Properties predicted by machine learning for known or invented materials.

- trigonal InS$_2$ [P-3m1, no. 164]: ML-r2SCAN+rVV10 intensity reflection coefficient at 450 nm 22.3 %
- monoclinic Ir$_5$Ga [C2/m, no. 12]: ML-r2SCAN intensity reflection coefficient at 450 nm 65.8 %
- tetragonal Ti$_5$Ga$_4$ [I4/m, no. 87]: ML-r2SCAN intensity reflection coefficient at 450 nm 48.1 %
- tetragonal InP$_7$Pt$_{43}$Rh$_7$ [I4mm, no. 107]: ML-r2SCAN intensity reflection coefficient at 450 nm 60.4 %
- tetragonal SrAuZnSn$_2$ [I4mm, no. 107]: ML-r2SCAN intensity reflection coefficient at 450 nm 56.0 %
- NbNi5Sb [P4/mmm]: ML-r2SCAN intensity reflection coefficient at 450 nm 59.6 %
- La3Sc8Cu5Pd4Pt3 [P312]: ML-r2SCAN intensity reflection coefficient at 450 nm 41.8 %
- ZnHfP [Cm]: ML-r2SCAN+rVV10 intensity reflection coefficient at 450 nm 44.4 %
- CoTa2S6 [R-3m]: ML-r2SCAN+rVV10 intensity reflection coefficient at 450 nm 32.2 %
- monoclinic Ba$_2$Ga$_2$In$_2$As [C2/m, no. 12]: ML-r2SCAN intensity reflection coefficient at 450 nm 51.0 %
- Ta4Ti8V3Si9 [I4/mcm]: ML-r2SCAN intensity reflection coefficient at 450 nm 48.3 %
- trigonal VAgGe [P-3m1, no. 164]: ML-r2SCAN intensity reflection coefficient at 450 nm 49.0 %
- Ca2Zn4Ga3Ti [P-4m2]: ML-r2SCAN intensity reflection coefficient at 450 nm 52.8 %
- monoclinic Er$_4$Sc$_4$TiCuAg$_2$ [C2, no. 5]: ML-r2SCAN intensity reflection coefficient at 450 nm 48.4 %
- Co5Ir2Pd8 [P-1]: ML-r2SCAN intensity reflection coefficient at 450 nm 64.2 %
- cubic CaGa$_2$Ag [Fm-3m, no. 225]: ML-r2SCAN intensity reflection coefficient at 450 nm 63.9 %